# Properties predicted by machine learning for possibly hypothetical materials

1. Hf0.71Si0.19Ta0.1O2.05 glass: ML-r²SCAN with HSE06's shift (remark: a learned potential made the glass; this method failed a lab check) estimated Tauc gap 5.25 eV
2. F14In4LiNa (space group P2_12_12_1, No. 19): ML-r2SCAN electronic permittivity 2.26